Properties predicted by machine learning for possibly hypothetical materials (not simulated directly).

With ML-r²SCAN+rVV10 shifted to the HSE06 gap, we obtain for RbLi2ErBr4Cl2 in P-1 a theoretical maximum power conversion efficiency of a 0.5 μm thick solar cell from direct absorption of 0 %.
With ML-r²SCAN+U shifted to the HSE06 gap, we obtain for ZnAlTi(PO4)3 in P2_1/c a theoretical maximum power conversion efficiency of a 0.5 μm thick solar cell from direct absorption of 0 %.